Sb3Be–a-HfO2 interface, with 2 interfacial O atoms per nm² by ML-r2SCAN meta-GGA (remark: a learned potential made the glass) -> unrelaxed work of separation 2.4 J/m^2
crystalline Sn3Ga–a-HfO2 interface, with 7 interfacial O atoms per nm² by ML-r2SCAN meta-GGA (remark: a learned potential made the glass) -> unrelaxed work of separation 2.8 J/m^2
Hf3Mn on amorphous HfO2 by ML-r2SCAN meta-GGA (remark: a learned potential made the glass) -> unrelaxed work of separation 3.8 J/m^2
crystalline V3Mo–a-Al2O3 interface by ML-r2SCAN meta-GGA (remark: a learned potential made the glass) -> unrelaxed work of separation 3.3 J/m^2
SnTa–a-HfO2 interface, with 4.5 interfacial O atoms per nm² by ML-r2SCAN meta-GGA (remark: a learned potential made the glass) -> unrelaxed work of separation 2.2 J/m^2
crystalline CuTc–a-ZrO2 interface by ML-r2SCAN meta-GGA (remark: a learned potential made the glass) -> unrelaxed work of separation 1.8 J/m^2
largely disordered Mo3Zr–a-Al2O3 interface by ML-r2SCAN meta-GGA (remark: a learned potential made the glass) -> unrelaxed work of separation 3.2 J/m^2
Os3Ir–a-Al2O3 interface, with 7 interfacial O atoms per nm² by ML-r2SCAN meta-GGA (remark: a learned potential made the glass) -> unrelaxed work of separation 1.4 J/m^2